Properties predicted by machine learning for real and hypothetical materials (not simulated directly):

ML-r²SCAN+rVV10 with HSE06 band edges predicts that a rutile-type IrO<sub>2</sub> (100) contact to rhombohedral NaHoS<sub>2</sub> (10-14) (remark: this method failed a lab check; 4f levels left out) has an electron injection barrier of 1.85 eV. ML-r²SCAN+rVV10 with HSE06 band edges predicts that a hexagonal close-packed Lu (0001) contact to hexagonal SrAgP (10-12), fit 2 (remark: this method failed a lab check) has an electron injection barrier of 0.57 eV. ML-r²SCAN+rVV10 with HSE06 band edges predicts that Pm-3m YZn(111) on Fddd Sc2Te3(001) (remark: this method failed a lab check) has an electron injection barrier of 0.08 eV. ML-r²SCAN+rVV10 with HSE06 band edges gives a L12 TmIn<sub>3</sub> (110) contact to cubic ScNiBi (110) (remark: this method failed a lab check; 4f levels left out) an electron injection barrier of 0.24 eV. ML-r²SCAN+rVV10 with HSE06 band edges predicts that a cubic CoSi<sub>2</sub> (111) contact to rock-salt NiO (100) (remark: this method failed a lab check) has an electron injection barrier of 2.30 eV. ML-r²SCAN+rVV10 with HSE06 band edges predicts that a hexagonal C (0001) contact to trigonal CaMg<sub>2</sub>As<sub>2</sub> (0001) (remark: this method failed a lab check) has an electron injection barrier of 1.97 eV. ML-r²SCAN+rVV10 with HSE06 band edges gives P63/mmc Ru(10-11) on Fddd Ag2SO4(001) (remark: this method failed a lab check) an electron injection barrier of 1.27 eV. ML-r²SCAN+rVV10 with HSE06 band edges gives P6/mmm AlB2(10-11) on Fm-3m CsH(100) (remark: this method failed a lab check) an electron injection barrier of 2.25 eV.